Surrogate-model predictions

ML-HSE06 gives a nearest-neighbor pair of a Ga_i interstitial and substitutional Te on the O sublattice in monoclinic Ga2O3 (remark: shallow levels aren't counted) a ε(+5/+3) referenced to the valence band edge of 0.85 eV.
estimated HSE06 gives Li on Hf's site next to Zr on Hf's site in monoclinic HfO2 (remark: shallow levels aren't counted) a (0/-1) level measured from the valence band maximum of 1.12 eV.